Neural-network predictions for possibly hypothetical materials (not first-principles results)

[ML-r²SCAN+rVV10 with HSE06 band edges] Pmmn Cu3Ge(100) on I-42m Cu2CdSiSe4(001) (remark: this method failed a lab check): n-SBH = 0.56 eV
[ML-r²SCAN+rVV10 with HSE06 band edges] Pnma NiSi (011) contact to I4/mmm Sr₂TiO₄ (001) (remark: this method failed a lab check): n-SBH = -0.01 eV
[ML-r²SCAN+rVV10 with HSE06 band edges] Fd-3m LaNi2(110) on I-42d MgGeAs2(110) (remark: this method failed a lab check): n-SBH = 0.63 eV
[ML-r²SCAN+rVV10 with HSE06 band edges] P6₃/mmc Dy (101̄1) contact to I4₁/amd ZrSiO₄ (100) (remark: this method failed a lab check; 4f levels left out): n-SBH = 1.11 eV
[ML-r²SCAN+rVV10 with HSE06 band edges] P6̄m2 WN (101̄0) contact to Ia3̄ Y₂O₃ (110) (remark: this method failed a lab check): n-SBH = 1.87 eV
[ML-r²SCAN+rVV10 with HSE06 band edges] Fd3̄m LuIr₂ (110) contact to R3̄m Ge₄As₂Te₇ (0001) (remark: this method failed a lab check): n-SBH = 0.20 eV
[ML-r²SCAN+rVV10 with HSE06 band edges] Pm3̄m Ti₃AlN (100) contact to P6₃mc CdSe (101̄0) (remark: this method failed a lab check): n-SBH = -0.15 eV
[ML-r²SCAN+rVV10 with HSE06 band edges] P3̄m1 Ti₂O (011̄1) contact to P6₃mc CdS (101̄0) (remark: this method failed a lab check): n-SBH = 0.01 eV
[ML-r²SCAN+rVV10 with HSE06 band edges] R-3m PtCoO2(01-12) on P-4m2 Si3Ge(112) [diamond structure (110)], fit 4 (remark: this method failed a lab check): n-SBH = 0.40 eV
[ML-r²SCAN+rVV10 with HSE06 band edges] Ccce AuSn₄ (010) contact to C2/m AlNbO₄ (001) (remark: this method failed a lab check): n-SBH = 0.65 eV
[ML-r²SCAN+rVV10 with HSE06 band edges] Cmce CoGe2(110) on I-42d AgInS2(101) (remark: this method failed a lab check): n-SBH = 0.25 eV
[ML-r²SCAN+rVV10 with HSE06 band edges] P3̄m1 Ag₂F (011̄1) contact to I4̄2d ZnSnAs₂ (110) (remark: this method failed a lab check): n-SBH = 0.27 eV
[ML-r²SCAN+rVV10 with HSE06 band edges] Pm3̄m TmTl (100) contact to P6̄m2 GaSe (0001) (remark: this method failed a lab check; 4f levels left out): n-SBH = 1.32 eV
[ML-r²SCAN+rVV10 with HSE06 band edges] Fm3̄m PrH₂ (110) contact to I4₁/a CaMoO₄ (112) (remark: this method failed a lab check; 4f levels left out): n-SBH = 0.30 eV
[ML-r²SCAN+rVV10 with HSE06 band edges] Cmcm HfSi₂ (010) contact to P3₁21 BiPO₄ (101̄0) (remark: this method failed a lab check): n-SBH = 1.80 eV
[ML-r²SCAN+rVV10 with HSE06 band edges] Fm-3m ScSb(100) on Pmn21 Te2SO7(010) (remark: this method failed a lab check): n-SBH = 0.49 eV
[ML-r²SCAN+rVV10 with HSE06 band edges] R-3m Bi(01-12) on Fm-3m NdN(100) (remark: this method failed a lab check; 4f levels left out): n-SBH = -0.26 eV
[ML-r²SCAN+rVV10 with HSE06 band edges] Fm3̄m HfN (100) contact to Cmce KO (111) (remark: this method failed a lab check): n-SBH = 2.49 eV
[ML-r²SCAN+rVV10 with HSE06 band edges] Fm3̄m GdSb (100) contact to P4̄3m Cu₃VSe₄ (110) (remark: this method failed a lab check; 4f levels left out): n-SBH = 0.67 eV
[ML-r²SCAN+rVV10 with HSE06 band edges] P4₂/mnm TaO₂ (100) contact to Pbcn Al₂Se₃ (100) (remark: this method failed a lab check): n-SBH = 1.16 eV
[ML-r²SCAN+rVV10 with HSE06 band edges] I4/mmm Y₂BiO₂ (001) contact to R3̄ CaPtF₆ (011̄2) (remark: this method failed a lab check): n-SBH = 1.18 eV
[ML-r²SCAN+rVV10 with HSE06 band edges] P4/nmm ZrS (001) contact to P4/nmm NdOBr (001) (remark: this method failed a lab check; 4f levels left out): n-SBH = 1.09 eV
[ML-r²SCAN+rVV10 with HSE06 band edges] Pm3̄n Nb₃Te (100) contact to Pmc2₁ AlGaN₂ (010) [wurtzite (10-10)] (remark: this method failed a lab check): n-SBH = 1.83 eV
[ML-r²SCAN+rVV10 with HSE06 band edges] Fm3̄m Cu (111) contact to R3̄m KPrTe₂ (101̄1), lattice match 4 (remark: this method failed a lab check; 4f levels left out): n-SBH = 0.46 eV